Surrogate-model predictions

Within surrogate HSE06, W on Hf's site next to Y on Hf's site in polar orthorhombic HfO2 (remark: shallow levels aren't counted) is found to have a ε(-5/-7) referenced to the valence band edge of 5.89 eV.

The Ag_Si substitutional defect paired with an extra Ni atom between lattice sites at nearest-neighbour distance in Si-I was studied in ML-estimated HSE06 (remark: shallow levels aren't counted), where its energy of the 0/-1 transition above the valence band top equals 0.69 eV.